These calculated values have been blurred a little, so none is exact

The Mo_{In}-Ge_{In} associate in bixbyite diindium trioxide was studied in approximate HSE06, where its pair binding energy (Ge_{In}^+ + Mo_{In}^3+ ⇌ (Ge_{In}-Mo_{In})^4+, energy cost of separating the pair) equals -0.74 eV. Al on Si's site next to a vacancy of C in 4H-SiC in P63mc was studied in approximate HSE06, where its pair binding energy (Al_{Si}^- + V_{C}^+ ⇌ (Al_{Si}-V_{C})^0, energy cost of separating the pair) equals 1.3 eV. The Si_{Hf}-Mg_{Hf} associate in monoclinic hafnium(IV) oxide in P21/c, no. 14 was studied in approximate HSE06 (remark: some electrons of Mg_Hf–Si_Hf(-3) may be the host's own), where its pair binding energy (Mg_{Hf}^2- + Si_{Hf}^- ⇌ (Mg_{Hf}-Si_{Hf})^3-, energy cost of separating the pair) equals 0.47 eV. The N_{O}-C_{Al} associate in α-aluminum(III) oxide was studied in approximate HSE06, where its pair binding energy (C_{Al}^+ + N_{O}^- ⇌ (C_{Al}-N_{O})^0, energy cost of separating the pair) equals 3.29 eV. Mg on Hf's site next to Sr on Hf's site in HfZrO4 in Pc (an ordered alloy) was studied in approximate HSE06, where its pair binding energy (Mg_{Hf}^2- + Sr_{Hf}^2- ⇌ (Mg_{Hf}-Sr_{Hf})^4-, energy cost of separating the pair) equals -0.5 eV. Within approximate HSE06, the Zr_{Si}-C_{O} associate in quartz (silicon(IV) oxide) in P3221, no. 154 (remark: C_O–Zr_Si(+4) has rearranged away from the named sites; C_O–Zr_Si(+4) may not be converged; the host may rearrange around C_O–Zr_Si(+4); a lower state of C_O–Zr_Si(+4) may be missing) is found to have a pair binding energy (C_{O}^2+ + Zr_{Si}^0 + 2 h⁺ ⇌ (C_{O}-Zr_{Si})^4+, energy cost of separating the pair) of 2.6 eV. Within approximate HSE06, the Zn_{i}-Na_{Zn} associate in wurtzite zinc monoxide (remark: Na_Zn–Zn_i(+1) has rearranged away from the named sites; a level of Na_Zn may be missing) is found to have a pair binding energy (EF at the VBM, energy cost of separating the pair) of 2.53 eV. Within approximate HSE06, the P_{N}-Be_{Ga} associate in wurtzite gallium mononitride in P63mc, no. 186 (remark: Be_Ga–P_N can rearrange into a lower defect) is found to have a pair binding energy (EF at midgap, energy cost of separating the pair) of 0.58 eV.